Output of a DFT surrogate for possibly hypothetical materials (not calculations):

According to ML-DFT-r2SCAN, Pd$_2$Cu$_3$Au$_3$ (Pc) has an interconnect figure of merit ρλ of 11.6 ×10⁻¹⁶ Ω m². At the ML-DFT-r2SCAN level, Y$_5$Ti$_2$Si$_2$IrRh$_6$ (P6$_3$/mmc) shows a reflectivity for light of wavelength 550 nm of 52.3 %. According to ML-r2SCAN shifted to the HSE06 gap, CdBiGaTeS$_3$ (Pm) has a long-wavelength birefringence of 0.208. At the ML-r2SCAN shifted to the HSE06 gap level, Rb$_2$Hg$_2$(SO$_3$)Cl$_4$ (P2$_1$/m) shows a predicted absorption edge offset above E$_g$ of 0.311 eV. At the ML-DFT-r2SCAN level, LaNiRhSnP (P4/nmm) shows an imaginary part of the dielectric constant at a wavelength of 633 nm of 16.5. According to ML-DFT-r2SCAN, Hf$_3$Au$_2$Ca$_4$ (C2/m) has a resistivity–mean free path product along the best axis of 20.5 ×10⁻¹⁶ Ω m². According to ML-r2SCAN and HSE06, manganese silicon diphosphide (Pna2$_1$) has a birefringence δ of 0.058. At the ML-DFT-r2SCAN level, Y$_6$Mg$_5$Bi (Cmmm) shows an imaginary part of the interband dielectric function at 0.75 eV of 25.5. According to ML-r2SCAN+rVV10 shifted to the HSE06 gap, Li6La3Y3ThTl2Te15 (P2/m) has a birefringence at 589 nm of 0.197. According to ML-DFT-r2SCAN, BiZrZn$_2$ (R$\bar{3}$m) has a minimum unscreened plasma energy over polarizations of 3.13 eV. At the ML-DFT-r2SCAN level, Lu3Ir9Sn3Si2 (P-62m) shows an imaginary part of the interband dielectric function at 0.5 eV of 51. At the ML-r2SCAN+rVV10 level, OsOBr$_2$ (Immm) shows a bulk modulus under hydrostatic loading of 37 GPa. At the ML-DFT-r2SCAN level, Hf$_{12}$Al$_3$PtAu$_2$N$_9$ (P3m1) shows an imaginary part of the interband dielectric function at 1.5 eV of 27.2. At the ML-r2SCAN+rVV10 level, AgSn2Se4 (Cc) shows an imaginary part of the interband dielectric function at 2 eV of 5.28. According to ML-DFT-r2SCAN, C$_{28}$H$_{22}$N$_2$Nd$_2$O$_{18}$ (P$\bar{1}$) (T/K = 300) has a κ$_{lat}$ of 1.76 W/m-K. According to ML-DFT-r2SCAN, AgHgF$_6$ (P$\bar{1}$) (T/K = 300) has a median group velocity v$_g$ of the heat carriers of 1.89 km/s.